crystal	symmetry	case	method	remark	result
CaAu₂O₆	P4₂/mnm	-	ML-DFT-r2SCAN	without LO-TO splitting	highest Γ-point phonon frequency 715 cm⁻¹
C10H24AlN3	P-1	-	ML-r2SCAN+rVV10	-	formation enthalpy -0.16 eV per atom
amorphous La62Si19Mg19 oxynitride with 14% N	-	-	ML-DFT-HSE06	a learned potential made the glass	predicted Eg (with band tails) 3.98 eV
Ta(110)/Ba₂MgWO₆(100) stack	-	-	ML-r2SCAN+rVV10 with HSE06 band edges	this method failed a lab check	electron barrier height 0.54 eV
amorphous SiO₂/HfO₂ interface modified by an oxide layer of 75 at.% Ca and 25 at.% Bi on a cation basis	-	-	ML-DFT-r2SCAN	a learned potential made the glass; this method failed a lab check; the HfO2 is largely crystalline	Vth shift -0.916 V
Zn₅Se₄Te	R3m	Te on the Zn site	ML-r2SCAN with HSE06 band edges	further charges may be stable	(1+/0) CTL above the VBM 0.24 eV
SrGa₄(103) grown on AlSb(110)	-	-	ML-r2SCAN+rVV10	this method failed a lab check	work of separation 0.99 J/m^2
Ru₃Ni on an amorphous HfSiO₄ substrate	-	-	ML-DFT-r2SCAN	a learned potential made the glass	work per unit area to separate the interface without relaxation 1.09 J/m^2
CaSn₂₁Ge₃Pb₇Se₃₂	C2/c	(101̄) facet	ML-r2SCAN+rVV10	-	valence band maximum below the vacuum level 4.43 eV
ZrSi₂O₆	C2/c	-	ML-DFT-r2SCAN	-	formation enthalpy -3.26 eV per atom
Be2GeSiP4	I-4	Be migration by the interstitial mechanism, charge: 3, path: the easiest	ML-HSE06 on a learned potential's paths	-	Em 0.64 eV
In	I4₁/amd	dilute As dopant	ML-DFT-r2SCAN	-	solution energy relative to the elemental solute 0.36 eV
Ba2Rh2Pd	P4/mbm	-	ML-DFT-r2SCAN	-	unscreened plasma frequency 2.26 eV
AlSnS₃	R3̄	-	ML-r2SCAN+rVV10	-	κL (avg., isotopically pure, 300 K, r2SCAN-BTE) 5.7 W m-1 K-1
ω-Hf	-	dilute Co dopant	ML-DFT-r2SCAN	-	solution energy relative to the elemental solute 0.99 eV
ThCuSb₃	Pbcm	(110) facet	ML-DFT-r2SCAN	-	electron work function 4.37 eV
ZnAgSnP₂	R3̄c	neutral Ag-site vacancy, silver chemical potential at its upper limit	ML-DFT-r2SCAN	-	energy of formation 0.57 eV
I4/mmm WSi2(101) on I-42d CuInSe2(110)	-	-	ML-r2SCAN+rVV10	this method failed a lab check	work of separation 1.30 J/m^2
Ba₂YTaS₆	Fm3̄m	(100) facet, from the bulk band edges	ML-DFT-HSE06	-	valence band maximum below the vacuum level 5.37 eV
1L WSi₂N₄ on a Td-MoTe₂ electrode	-	-	ML-r2SCAN+rVV10 with HSE06 band edges	this method failed a lab check	electron barrier height 1.68 eV
CaP₂N₄	Cc	(221̄) facet	ML-DFT-r2SCAN	-	valence band maximum below the vacuum level 5.51 eV
V₇Nb	Im3̄m	-	ML-DFT-r2SCAN	-	predicted E_gap 0.00 eV
B₂₄As₃P	R3m	(011̄8) facet, from the bulk band edges	ML-r2SCAN+rVV10	-	valence band maximum below the vacuum level 5.98 eV
CdZnCo2F8	Cmmm	(151) surface, from the bulk band edges	ML-DFT-HSE06	-	valence band maximum below the vacuum level 7.85 eV